| compound | space group | system | method | ionization potential [eV] |
|---|---|---|---|---|
| Al2Hf2O7 | Fd-3m | (110) surface | ML-r2SCAN+rVV10 | 6.38 |
| MgO₃Si | R3̄ | (0001) surface plane | ML-r²SCAN | 5.34 |
| MnO₄Pt | P2₁/c | (100) surface plane | ML-r²SCAN | 7.08 |
| CaTiSiF2 | P3m1 | (11-20) surface | ML-r²SCAN | 4.13 |